At the ML-r2SCAN level, Sc$_{2}$RuGa$_{2}$ [C2/m] shows a reflectance at 450 nm of 49.5 %.

According to ML-r2SCAN, CaZr2TaZn4Pd2 [P4/nmm] has a reflectance at 450 nm of 52.1 %.

At the ML-r2SCAN level, MnCr$_{2}$VTe$_{6}$ [P$\bar{3}$1m] shows a reflectance at 450 nm of 38.4 %.

According to ML-r2SCAN, Ca$_{2}$NiPdC [P4/mmm] has a reflectance at 450 nm of 48.8 %.

At the ML-r2SCAN level, YTiAu$_{4}$ [F$\bar{4}$3m] shows a reflectance at 450 nm of 49.2 %.

At the ML-r2SCAN level, SnRu2As2 [P4/nmm] shows a reflectance at 450 nm of 48.1 %.

At the ML-r2SCAN level, TiW$_{2}$Rh [F$\bar{4}$3m] shows a reflectance at 450 nm of 59.7 %.

According to ML-r2SCAN, TiSn$_{5}$Al [P$\bar{3}$1m] has a reflectance at 450 nm of 68.6 %.

According to ML-r2SCAN, Y$_{2}$ZrPt$_{9}$ [Pbam] has a reflectance at 450 nm of 60.3 %.

At the ML-r2SCAN level, Pt$_{9}$AuIn$_{2}$ [P4/mmm] shows a reflectance at 450 nm of 61.3 %.

At the ML-r2SCAN level, MnAl$_{2}$Co$_{8}$Si$_{2}$Mo$_{3}$ [P3m1] shows a reflectance at 450 nm of 55.9 %.

At the ML-r2SCAN level, SrMgCdCu [R3m] shows a reflectance at 450 nm of 52.4 %.

At the ML-r2SCAN level, Cr$_{3}$Ga$_{4}$Co$_{9}$B$_{14}$ [P$\bar{6}$c2] shows a reflectance at 450 nm of 46.3 %.

According to ML-r2SCAN, BaNb$_{6}$CrGa$_{3}$Ni [P2$_{1}$/m] has a reflectance at 450 nm of 53.0 %.

According to ML-r2SCAN, PdAl$_{6}$Si$_{2}$ [P$\bar{6}$2m] has a reflectance at 450 nm of 72.9 %.

According to ML-r²SCAN+rVV10, Sr$_{9}$Mg$_{3}$Zn$_{3}$Pd$_{2}$Pt$_{3}$ [R3m] has a reflectance at 450 nm of 45.3 %.

At the ML-r2SCAN level, Sr3Hf6Ni3Bi6Pd14 [Amm2] shows a reflectance at 450 nm of 48.3 %.

At the ML-r2SCAN level, Nb$_{4}$V$_{7}$Bi$_{2}$Mo$_{7}$ [P$\bar{3}$m1] shows a reflectance at 450 nm of 57.4 %.

At the ML-r2SCAN level, CaSc$_{2}$Ga$_{6}$ [Immm] shows a reflectance at 450 nm of 55.3 %.

At the ML-r2SCAN level, HfNiMg [Cmcm] shows a reflectance at 450 nm of 52.5 %.

According to ML-r2SCAN, LuCo$_{2}$Sn [Fm$\bar{3}$m] has a reflectance at 450 nm of 45.5 %.

At the ML-r2SCAN level, LaCuPTe [P4/nmm] shows a reflectance at 450 nm of 36.8 %.

At the ML-r²SCAN+rVV10 level, Rb$_{2}$Pr$_{4}$Mg$_{3}$Se$_{2}$O [Cmcm] shows a reflectance at 450 nm of 38.6 %.

According to ML-r2SCAN, Sr$_{2}$Ca$_{2}$Sc$_{2}$InPt$_{3}$ [P$\bar{4}$m2] has a reflectance at 450 nm of 39.0 %.

At the ML-r2SCAN level, Ba$_{3}$Sr$_{5}$HfZr$_{2}$Pt$_{9}$ [P4mm] shows a reflectance at 450 nm of 34.9 %.

According to ML-r2SCAN, NbMn$_{8}$ [I4/mmm] has a reflectance at 450 nm of 46.7 %.

At the ML-r2SCAN level, MoMn$_{2}$AlN [P4/mmm] shows a reflectance at 450 nm of 49.0 %.

According to ML-r2SCAN, Sr$_{2}$Ag$_{5}$In$_{5}$ [Pmmm] has a reflectance at 450 nm of 61.4 %.

According to ML-r²SCAN+rVV10, Bi$_{6}$GaSe$_{5}$ [C2/m] has a reflectance at 450 nm of 65.3 %.

At the ML-r2SCAN level, ZrZn$_{2}$Si [P4/mmm] shows a reflectance at 450 nm of 54.2 %.

According to ML-r2SCAN, SrMg$_{3}$Rh$_{4}$ [P4/mmm] has a reflectance at 450 nm of 50.2 %.

According to ML-r2SCAN, SrY5Sc4Mn9Cu2 [Cmmm] has a reflectance at 450 nm of 44.8 %.